{"compound": "betaII-Li2ZnSiO4", "method": "ML-HSE", "net magnetic moment [μB/atom]": 0.000}
{"compound": "Rb3KF4", "space_group": "Cmmm", "method": "ML-r²SCAN", "r2SCAN gap without the coupling [eV]": 6.48}
{"compound": "SiAs2O7", "space_group": "P-1", "method": "ML-r²SCAN shifted to the HSE06 gap", "refractive index at long wavelengths": 1.70}
{"compound": "Ag2 S2 Se1 Si1", "space_group": "Cmc21, #36", "method": "ML-r²SCAN and r²SCAN+rVV10", "highest polar longitudinal frequency [cm-1]": 565}
{"compound": "Ce6AsP2S3", "space_group": "C2/m", "method": "ML-r²SCAN", "interband ε2 (0.5 eV)": 27.6}
{"compound": "Ag3 As2 Rb3", "space_group": "Cmcm, #63", "method": "ML-r²SCAN+rVV10", "volume [Å³/atom]": 30.0}
{"compound": "Ba1 Cu5 Ga1 P2", "space_group": "P4/mmm, #123", "method": "ML-r²SCAN", "spin polarisation at Fermi level [%]": 5}
{"compound": "VP2O7", "space_group": "P-1", "method": "ML-r²SCAN+U", "gap slope with pressure [meV/GPa]": 4}
{"compound": "Br4 Cl1 Na5", "space_group": "Immm, #71", "method": "ML-r²SCAN+rVV10 and r²SCAN", "strongest infrared line's intensity [km/mol]": 277}
{"compound": "O2 Sb3 Sr2 Y4", "space_group": "I4/mmm, #139", "method": "ML-r²SCAN+rVV10", "interband ε2 (2 eV)": 3.00}
{"compound": "Ca1 Ge1 Hf1 O5", "space_group": "C2/c, #15", "method": "ML-r²SCAN", "electron Frohlich coupling": 2.64}
{"compound": "ordered BeSe0.5S0.5", "space_group": "I-42d, #122", "method": "ML-r²SCAN+SOC", "valence spin splitting [meV]": 0.00}
{"compound": "Fe28Ni5Ge17Pd7", "space_group": "P21/m", "method": "ML-r²SCAN", "lowest plasma frequency [eV]": 2.43}
{"compound": "ordered Ca2In0.75Ga0.25Br", "space_group": "P21/m, #11", "method": "ML-r²SCAN+rVV10", "universal anisotropy index": 1.10}
{"compound": "Ba2 Cu1 Hf4 In1", "space_group": "C2, #5", "method": "ML-r²SCAN", "cohesive energy with spin-orbit coupling [eV/atom]": 4.33}
{"compound": "Co1 In1 Mg2 O5", "space_group": "P21, #4", "method": "ML-r²SCAN", "mean field temperature [K]": 370}